ML-r2SCAN gives the (110) surface of MoAlB4 (Immm) an electron work function of 4.54 eV. ML-r2SCAN+rVV10 with HSE06 band edges predicts that P42/mnm Bi2MgO6(110) on Pmc21 AlGaN2(010) [wurtzite (10-10)] has a VBM of Bi<sub>2</sub>MgO<sub>6</sub> relative to AlGaN<sub>2</sub> of -0.50 eV.